Machine-learning estimates, not calculations

Q: What does surrogate r2SCAN+rVV10 give for B(10-11) with a BaMg2Bi2(0001) overlayer?
A: The work of separation (WoS) is 2.03 J/m2.

Q: What does surrogate r2SCAN+rVV10 give for Cr(111) with a Li(110) overlayer?
A: The work of separation (WoS) is 2.08 J/m2.

Task: estimate the surrogate r2SCAN+rVV10 result for Pd4Se(001) with a HfSi(210) overlayer.
Answer: work of separation (WoS) 4.2 J/m2

Q: What does surrogate r2SCAN+rVV10 give for Ba(110) on TiN(001) (rock salt structure) (remark: this method has passed no lab check, and failed one on pairs that react)?
A: The interfacial cleavage energy is 0.93 J/m2.

Q: What does surrogate r2SCAN+rVV10 give for Pt3Sn(111) on Si2N2O(110) (sinoite structure) (remark: this method failed its lab check)?
A: The interfacial cleavage energy is 1.92 J/m2.

Q: What does surrogate r2SCAN+rVV10 give for CaCl2(110) with a BaAgSb(11-20) overlayer?
A: The work of separation (WoS) is 0.41 J/m2.

Q: What does surrogate r2SCAN+rVV10 give for InP(110) with an InAs(100) overlayer?
A: The work of separation (WoS) is 1.39 J/m2.

Task: estimate the surrogate r2SCAN+rVV10 result for Fm-3m Rh(100) on P63/mmc Ti2GaN(0001).
Answer: work of separation (WoS) 6.69 J/m2

Task: estimate the surrogate r2SCAN+rVV10 result for Pm-3n Mo3Ga(100) on Fm-3m PbSe(100) (remark: this method failed a lab check: work of separation).
Answer: work of separation (WoS) 2.02 J/m2

Q: What does surrogate r2SCAN+rVV10 give for LiI(111) with a Nb5Si3(100) overlayer (remark: this method failed a lab check: work of separation)?
A: The work of separation (WoS) is 0.87 J/m2.

Q: What does surrogate r2SCAN+rVV10 give for RbLaS2(0001) with a Rh(100) overlayer (remark: this method failed a lab check: work of separation)?
A: The work of separation (WoS) is 0.38 J/m2.

Q: What does surrogate r2SCAN+rVV10 give for PaAs(100) with a VNi3(001) overlayer?
A: The work of separation (WoS) is 3.59 J/m2.

Q: What does surrogate r2SCAN+rVV10 give for RbHoO2(10-14) with an In(110) overlayer (remark: this method failed a lab check: work of separation)?
A: The work of separation (WoS) is 0.64 J/m2.

Task: estimate the surrogate r2SCAN+rVV10 result for Al4CO4(110) with a LaZn(111) overlayer (remark: this method failed a lab check: work of separation).
Answer: work of separation (WoS) 1.87 J/m2

Q: What does surrogate r2SCAN+rVV10 give for ScNi2(111) with a NbIr3(111) overlayer?
A: The work of separation (WoS) is 4.88 J/m2.

Q: What does surrogate r2SCAN+rVV10 give for MgI2(01-11) with a TiRe(110) overlayer (remark: this method failed a lab check: work of separation)?
A: The work of separation (WoS) is 1.22 J/m2.

Q: What does surrogate r2SCAN+rVV10 give for AlB2(10-12) with a PrCd(100) overlayer?
A: The work of separation (WoS) is 3.09 J/m2.

Task: estimate the surrogate r2SCAN+rVV10 result for P63/mmc ZrNi3(10-10) on Fm-3m YSe(100).
Answer: work of separation (WoS) 2.25 J/m2

Task: estimate the surrogate r2SCAN+rVV10 result for Ge2ON2(110) with a LiGa(111) overlayer (remark: this method failed a lab check: work of separation).
Answer: work of separation (WoS) 2.32 J/m2

Q: What does surrogate r2SCAN+rVV10 give for BaAgSb(10-12) with a Nb3B4(001) overlayer (remark: this method failed a lab check: work of separation)?
A: The work of separation (WoS) is 1.95 J/m2.

Task: estimate the surrogate r2SCAN+rVV10 result for ScPO4(110) with a LaCuO2(11-20) overlayer.
Answer: work of separation (WoS) 0.69 J/m2

Task: estimate the surrogate r2SCAN+rVV10 result for trigonal GeO2(01-11) with a NbB(010) overlayer (remark: this method failed a lab check: work of separation).
Answer: work of separation (WoS) 3.51 J/m2

Q: What does surrogate r2SCAN+rVV10 give for LiBr(110) with a SrTiO3(110) overlayer?
A: The work of separation (WoS) is 1.11 J/m2.

Q: What does surrogate r2SCAN+rVV10 give for RbO(011) with a Hf5Te4(110) overlayer (remark: this method failed a lab check: work of separation)?
A: The work of separation (WoS) is 0.24 J/m2.

Q: What does surrogate r2SCAN+rVV10 give for LaCuO2(11-20) with a Mg(0001) overlayer (remark: this method failed a lab check: work of separation)?
A: The work of separation (WoS) is 0.76 J/m2.

Task: estimate the surrogate r2SCAN+rVV10 result for HfSi2(001) with a monoclinic MoTe2(001) overlayer.
Answer: work of separation (WoS) 0.63 J/m2

Q: What does surrogate r2SCAN+rVV10 give for Ca3SiO(110) with an AuSn4(001) overlayer (remark: this method failed a lab check: work of separation)?
A: The work of separation (WoS) is 1.52 J/m2.

Task: estimate the surrogate r2SCAN+rVV10 result for PbSe(110) with an AgGaSe2(101) overlayer.
Answer: work of separation (WoS) 0.5 J/m2

Q: What does surrogate r2SCAN+rVV10 give for Li2Te(111) with a MnPS3(001) overlayer?
A: The work of separation (WoS) is 0.27 J/m2.

Task: estimate the surrogate r2SCAN+rVV10 result for Si(100) with a PrMg(110) overlayer (remark: this method failed a lab check: work of separation).
Answer: work of separation (WoS) 2.68 J/m2

Task: estimate the surrogate r2SCAN+rVV10 result for WN(0001) with a Dy(10-10) overlayer.
Answer: work of separation (WoS) 4.97 J/m2

Task: estimate the surrogate r2SCAN+rVV10 result for P42/mnm RuO2(110) on R-3m Ba3Nb2O8(01-12) (remark: this method failed a lab check: work of separation).
Answer: work of separation (WoS) 1.27 J/m2